the NbS/β-Ga2O3(100) interface was studied in ML-r²SCAN with HSE06 band edges (remark: this method failed a lab check), where its Φ_Bn equals 0.5 eV. Within ML-r²SCAN with HSE06 band edges, the Ta2B/3C-SiC(001) interface (remark: this method failed a lab check) is found to have a Φ_Bn of 0.4 eV. Within ML-r²SCAN with HSE06 band edges, the ZrW2/Si(111) interface (remark: this method failed a lab check) is found to have a Φ_Bn of 0.3 eV. Within ML-r²SCAN with HSE06 band edges, TiSb on 3C-SiC(001) (remark: this method failed a lab check) is found to have a Φ_Bn of 0.2 eV. Within ML-r²SCAN with HSE06 band edges, the EuSi2/SiGe(001) interface (remark: this method failed a lab check) is found to have a Φ_Bn of 0.7 eV. LaTe on BeTe(001) was studied in ML-r²SCAN with HSE06 band edges (remark: this method failed a lab check), where its Φ_Bn equals 1.7 eV. Within ML-r²SCAN with HSE06 band edges, TiCr2 on CdS(0001) (remark: this method failed a lab check) is found to have a Φ_Bn of -0.2 eV. the Ca2N/CdSe(10-10) interface was studied in ML-r²SCAN with HSE06 band edges (remark: this method failed a lab check), where its Φ_Bn equals -0.4 eV.